These calculated values have been blurred a little, so none is exact.

When a Σ11(113) GB in Co with interstitial H at site 1 is treated with approximate r²SCAN, the segregation energy per defect is about -0.16 eV.
Turning to Pd in Ag at 450 K, the approximate r²SCAN free energy of segregation to grain boundaries amounts to about -0.09 eV.
Within the approximate HSE approximation, the segregation energy (from the interior of Si) for interstitial lithium at the interface of GaP grown on (001)-oriented silicon (at a coverage of 1.69 × 10¹⁴ atoms cm⁻²) takes the value 0.0 eV.
The table lists the approximate HSE binding energy (positive if they attract) (Fermi level at the conduction band's bottom) for the O–H complex (O<sub>N</sub>–H<sub>i</sub>) in sinoite (disilicon dinitride oxide) (remark: the host may rearrange around O_N–H_i(-2); some electrons of O_N(-3) may be the host's own) as -0.54 eV.
For the vacancy formation energy for diffusion of Mo-site Sn via Mo vacancies in bcc molybdenum (Im-3m), the approximate r²SCAN value is about 3.22 eV.
When the Ge<sub>0.875</sub>Si<sub>0.125</sub>/Ge<sub>0.625</sub>Si<sub>0.375</sub> heterojunction on Si<sub>0.5</sub>Ge<sub>0.5</sub>(001) is treated with approximate HSE06 with spin–orbit coupling, the electron barrier from the first layer into the second is about -0.22 eV.
Approximate r²SCAN+rVV10 with HSE06 band edges conduction offset (film less substrate) for BaMg<sub>2</sub>Sb<sub>2</sub>(0001) with an In<sub>4</sub>Sn<sub>3</sub>O<sub>12</sub>(001) overlayer: -0.83 eV.
In the case of the SrHfO<sub>3</sub>/Pb<sub>0.5</sub>Ba<sub>0.5</sub>SnO<sub>3</sub> heterojunction on Ba<sub>0.5</sub>Pb<sub>0.5</sub>SnO<sub>3</sub>(001), the hole barrier from the first layer into the second from approximate dielectric-dependent hybrid with spin–orbit coupling is about -0.18 eV.
For Al on Ge's site next to N on O's site in rutile GeO2 (P42/mnm), approximate r²SCAN gives the lowest energy found relative to the nearest pair (charge -2, 3.93 Å apart) as -0.7 eV.
With exchange and correlation described by approximate r²SCAN, the segregation energy (from the interior of In0.5Ga0.5P) for the Sc-on-Ga or Sc-on-In substitutional defect at the interface of In<sub>0.5</sub>Ga<sub>0.5</sub>P on (001) GaAs (at a coverage of 1.56 × 10¹⁴ atoms cm⁻²) is 0.2 eV.
Estimated conduction offset (film less substrate) for AlInN<sub>2</sub>(100) [wurtzite (11-20)] with a cubic CsPbBr<sub>3</sub>(110) overlayer (approximate r²SCAN+rVV10 with HSE06 band edges): 0.19 eV.
In approximate r²SCAN, the activation energy of diffusion associated with diffusion of Ag-site Ru via Ag vacancies in fcc silver (Fm-3m) is about 1.65 eV.
